{"formula": "amorphous B2Ba2O5 on GaN", "xc": "ML-r2SCAN with hybrid band edges", "remark": "a learned potential made the glass; this method failed a lab check", "CBO (barrier for electrons) [eV]": 2.01}
{"formula": "a-LaNdO3 deposited on 4H-SiC", "xc": "ML-r2SCAN with hybrid band edges", "remark": "a learned potential made the glass; this method failed a lab check; 4f levels left out", "CBO (barrier for electrons) [eV]": -0.09}
{"formula": "a-Hf0.8Si0.2O2 deposited on 1L MoTe2", "xc": "ML-r2SCAN with hybrid band edges", "remark": "a learned potential made the glass; this method failed a lab check", "CBO (barrier for electrons) [eV]": 1.77}
{"formula": "a-Ga0.7Hf0.3O1.65 deposited on 1L MoS2", "xc": "ML-r2SCAN with hybrid band edges", "remark": "a learned potential made the glass; this method failed a lab check", "CBO (barrier for electrons) [eV]": 0.93}
{"formula": "a-Sc0.6Ta0.4O1.9 deposited on InGaAs2", "xc": "ML-r2SCAN with hybrid band edges", "remark": "a learned potential made the glass; this method failed a lab check", "CBO (barrier for electrons) [eV]": 2.53}
{"formula": "a-AlErO3 deposited on 4H-SiC", "xc": "ML-r2SCAN with hybrid band edges", "remark": "a learned potential made the glass; this method failed a lab check; 4f levels left out", "CBO (barrier for electrons) [eV]": 0.67}
{"formula": "a-Ta0.9Hf0.1O2.45 deposited on SiGe", "xc": "ML-r2SCAN with hybrid band edges", "remark": "a learned potential made the glass; this method failed a lab check", "CBO (barrier for electrons) [eV]": 1.00}
{"formula": "a-Mg0.9Dy0.1O0.64N0.27 deposited on Si", "xc": "ML-r2SCAN with hybrid band edges", "remark": "a learned potential made the glass; this method failed a lab check; 4f levels left out", "CBO (barrier for electrons) [eV]": 0.54}
{"formula": "amorphous Be0.5Ti0.5O1.09N0.27 on GaN", "xc": "ML-r2SCAN with hybrid band edges", "remark": "a learned potential made the glass; this method failed a lab check", "CBO (barrier for electrons) [eV]": 0.56}
{"formula": "a-Al0.7Ti0.3N1.1 deposited on 4H-SiC", "xc": "ML-r2SCAN with hybrid band edges", "remark": "a learned potential made the glass; this method failed a lab check", "CBO (barrier for electrons) [eV]": -0.26}
{"formula": "amorphous Pr0.8B0.2O1.5 on 4H-SiC", "xc": "ML-r2SCAN with hybrid band edges", "remark": "a learned potential made the glass; this method failed a lab check; 4f levels left out", "CBO (barrier for electrons) [eV]": 0.31}
{"formula": "amorphous Hf1O1.71N0.19 on monolayer WS2", "xc": "ML-r2SCAN with hybrid band edges", "remark": "a learned potential made the glass; this method failed a lab check", "CBO (barrier for electrons) [eV]": 1.82}
{"formula": "a-Al0.9La0.1O1.5 deposited on GaN", "xc": "ML-r2SCAN with hybrid band edges", "remark": "a learned potential made the glass; this method failed a lab check", "CBO (barrier for electrons) [eV]": 2.57}
{"formula": "a-Y0.9Al0.1O1.5 deposited on Si3Ge", "xc": "ML-r2SCAN with hybrid band edges, after melting in r2SCAN", "remark": "this method failed a lab check", "CBO (barrier for electrons) [eV]": 1.96}
{"formula": "a-Ga0.6La0.4O1.09N0.27 deposited on 4H-SiC", "xc": "ML-r2SCAN with hybrid band edges", "remark": "a learned potential made the glass; this method failed a lab check", "CBO (barrier for electrons) [eV]": -0.21}
{"formula": "amorphous Ti0.7Hf0.3O2 on SiGe", "xc": "ML-r2SCAN with hybrid band edges", "remark": "a learned potential made the glass; this method failed a lab check", "CBO (barrier for electrons) [eV]": 0.70}
{"formula": "a-Ti0.9Ge0.1O2 deposited on 1L MoS2", "xc": "ML-r2SCAN with hybrid band edges", "remark": "a learned potential made the glass; this method failed a lab check", "CBO (barrier for electrons) [eV]": 0.52}
{"formula": "a-Ta0.9Sm0.1O2.4 deposited on 1L MoTe2", "xc": "ML-r2SCAN with hybrid band edges", "remark": "a learned potential made the glass; this method failed a lab check; 4f levels left out", "CBO (barrier for electrons) [eV]": 0.62}
{"formula": "a-Hf0.8Ge0.2O1.71N0.19 deposited on 4H-SiC", "xc": "ML-r2SCAN with hybrid band edges", "remark": "a learned potential made the glass; this method failed a lab check", "CBO (barrier for electrons) [eV]": 0.69}
{"formula": "a-Ta0.8Nd0.2O2.3 deposited on GaN", "xc": "ML-r2SCAN with hybrid band edges", "remark": "a learned potential made the glass; this method failed a lab check; 4f levels left out", "CBO (barrier for electrons) [eV]": 1.47}
{"formula": "a-Hf0.9Sc0.1O1.95 deposited on 4H-SiC", "xc": "ML-r2SCAN with hybrid band edges", "remark": "a learned potential made the glass; this method failed a lab check", "CBO (barrier for electrons) [eV]": 0.86}
{"formula": "a-Sc0.9Al0.1O1.5 deposited on 1L MoSe2", "xc": "ML-r2SCAN with hybrid band edges", "remark": "a learned potential made the glass; this method failed a lab check", "CBO (barrier for electrons) [eV]": 2.38}
{"formula": "amorphous Sn0.6Zr0.4O2 on Si", "xc": "ML-r2SCAN with hybrid band edges", "remark": "a learned potential made the glass; this method failed a lab check", "CBO (barrier for electrons) [eV]": -0.38}
{"formula": "a-Y0.7Mg0.3O1.35 deposited on GaN", "xc": "ML-r2SCAN with hybrid band edges", "remark": "a learned potential made the glass; this method failed a lab check", "CBO (barrier for electrons) [eV]": 1.32}
{"formula": "a-Nb2Zr2O9 deposited on Si", "xc": "ML-r2SCAN with hybrid band edges", "remark": "a learned potential made the glass; this method failed a lab check", "CBO (barrier for electrons) [eV]": 0.41}
{"formula": "a-Sm0.9Si0.1O1.55 deposited on 1L WSe2", "xc": "ML-r2SCAN with hybrid band edges", "remark": "a learned potential made the glass; this method failed a lab check; 4f levels left out", "CBO (barrier for electrons) [eV]": 2.65}
{"formula": "a-Zn0.6Zr0.4O0.85N0.37 deposited on Si", "xc": "ML-r2SCAN with hybrid band edges", "remark": "a learned potential made the glass; this method failed a lab check", "CBO (barrier for electrons) [eV]": 0.38}
{"formula": "a-Hf0.7P0.3O1.84N0.2 deposited on Ge", "xc": "ML-r2SCAN with hybrid band edges", "remark": "a learned potential made the glass; this method failed a lab check", "CBO (barrier for electrons) [eV]": 2.99}
{"formula": "a-Ga0.6Ta0.4O1.9 deposited on Si3Ge", "xc": "ML-r2SCAN with hybrid band edges", "remark": "a learned potential made the glass; this method failed a lab check", "CBO (barrier for electrons) [eV]": 0.83}
{"formula": "a-Y0.8Ti0.2O1.6 deposited on 1L WSe2", "xc": "ML-r2SCAN with hybrid band edges", "remark": "a learned potential made the glass; this method failed a lab check", "CBO (barrier for electrons) [eV]": 2.41}
{"formula": "a-Zr0.7Nb0.3O1.31N0.56 deposited on GaN", "xc": "ML-r2SCAN with hybrid band edges", "remark": "a learned potential made the glass; this method failed a lab check", "CBO (barrier for electrons) [eV]": 0.28}
{"formula": "a-Ge0.8B0.2O1.9 deposited on GaN", "xc": "ML-r2SCAN with hybrid band edges", "remark": "a learned potential made the glass; this method failed a lab check", "CBO (barrier for electrons) [eV]": 1.41}